Estimates, from a fitted model

Columns: ML-estimated energy gap [electron-volts]; ML-estimated total thermal conductivity [W m⁻¹ K⁻¹]
Tb$_{3}$AlS$_{6}$: 2.9, 1.5
Ga$_{3}$S$_{2}$Se: 2.4, 8.0
RbBi(MoO$_{4}$)$_{2}$: 3.0, 1.2
Cs2SnTe3: 1.4, 0.57
InB$_{0.96}$La$_{0.04}$O$_{3}$: 4.6, 10
ReH$_{9}$Br$_{2}$N$_{7}$: 2.6, 1.7
Cs$_{2}$V$_{0.97}$Nb$_{0.03}$AgS$_{4}$: 1.8, 0.69
La$_{2}$IrRhO$_{6}$: 1.1, 3.8